Estimates for ideal, clean interfaces

With ML-estimated r2SCAN+rVV10, we obtain for Mo(110) (Im-3m) deposited on WP2(010) (Cmc21) a work of separation of 3.39 J/m².
Calculations on Si-terminated caesium chloride-structured RuSi(111) covered by Fe(110) with ML-estimated r2SCAN+rVV10 (remark: this method has passed no lab check, and failed one on pairs that react) yield a work of separation of 3.92 J/m².
Calculations on Fm-3m Ni(110) on Pm-3m SmRh(110) with ML-estimated r2SCAN+rVV10 yield a work of separation of 3.59 J/m².
Calculations on Ir(111) (Fm-3m) deposited on Ta2B(001) (I4/mcm) with ML-estimated r2SCAN+rVV10 yield a work of separation of 6.19 J/m².
Calculations on Im-3m Fe(110) on Pmc21 ScAlN2(010) [wurtzite (10-10)] with ML-estimated r2SCAN+rVV10 (remark: this method failed a lab check: work of separation) yield a work of separation of 2.06 J/m².
Calculations on GaPO4(0001) (P3121) deposited on SiO2(101) (I-42d) with ML-estimated r2SCAN+rVV10 yield a work of separation of 2.96 J/m².
Calculations on Pd13Te3(111) (Fd-3m) deposited on Na2Te(111) (Fm-3m) with ML-estimated r2SCAN+rVV10 (remark: this method failed a lab check: work of separation) yield a work of separation of 1.09 J/m².
Calculations on Fe(111) (Im-3m) deposited on BaMg2Sb2(0001) (P-3m1) with ML-estimated r2SCAN+rVV10 (remark: this method failed a lab check: work of separation) yield a work of separation of 1.95 J/m².
With ML-estimated r2SCAN+rVV10, we obtain for valentinite-structured Sb2O3(100) covered by Cd(0001) (remark: this method failed a lab check: a work of adhesion's change between two substrates) a work of separation of 0.19 J/m².
Calculations on Fm-3m Co2FeAl(110) on P63/mmc Mg(10-11) with ML-estimated r2SCAN+rVV10 yield a work of separation of 2.51 J/m².
Calculations on ZrGe2(010) (Cmcm) deposited on SnO(001) (P4/nmm) with ML-estimated r2SCAN+rVV10 (remark: this method failed a lab check: work of separation) yield a work of separation of 1.39 J/m².
With ML-estimated r2SCAN+rVV10, we obtain for P-421m AgYTe2(001) on P3221 SiO2(10-11) a work of separation of 1.5 J/m².
Calculations on HoRh(100) (Pm-3m) deposited on PrH2(111) (Fm-3m) with ML-estimated r2SCAN+rVV10 yield a work of separation of 2.8 J/m².
With ML-estimated r2SCAN+rVV10, we obtain for CuS2(110) (Pa-3) deposited on MnGa(001) (P4/mmm) a work of separation of 3.52 J/m².
With ML-estimated r2SCAN+rVV10, we obtain for CdS(110) (F-43m) deposited on KTbS2(10-14) (R-3m) a work of separation of 0.6 J/m².
Calculations on Zr5Te4(110) (I4/m) deposited on GdGaO3(001) (Pnma) with ML-estimated r2SCAN+rVV10 (remark: this method failed a lab check: work of separation) yield a work of separation of 1.24 J/m².